Learned estimates of DFT results for real and hypothetical materials (not first-principles results):

Compound; Theory; Remark; Ideal work of separation (W_sep) [J m⁻²]
bcc W (110) grown on wurtz-stannite Cu2ZnSiS4 (010); ML-r²SCAN+rVV10; this method failed a lab check; 1.98
rhombohedral Al4C3 (0001) grown on tetragonal BaZrN2 (001); ML-r²SCAN+rVV10; this method failed a lab check; 1.02
cubic DyH2 (111) grown on orthorhombic ZnSiN2 (010); ML-r²SCAN+rVV10; this method failed a lab check; 1.96
cubic Na2S (111) grown on tetragonal HgCdTe2 (100) [zincblende (110)], lattice match 2; ML-r²SCAN+rVV10; this method failed a lab check; 0.27
P-4m2 Si3Ge(112) [diamond structure (110)] on Pnma YScO3(001), fit 2; ML-r²SCAN+rVV10; this method failed a lab check; 2.11
δ-NbN (100) grown on β-YSF (0001); ML-r²SCAN+rVV10; this method failed a lab check; 0.88
cubic FeRh (110) grown on monoclinic Pb2O3 (10-1); ML-r²SCAN+rVV10; this method failed a lab check; 2.56
cubic GaSb (100) grown on MoSi2-type OsAl2 (101); ML-r²SCAN+rVV10; this method failed a lab check; 2.07